# ML estimates for possibly hypothetical materials

[ML-DFT (r2SCAN)] monoclinic HgGa4As4S (Cm, no. 8): estimated bandgap = 0.7 eV
[ML-DFT (r2SCAN)] trigonal YZrPd2 (P-3, no. 147): estimated bandgap = 0.0 eV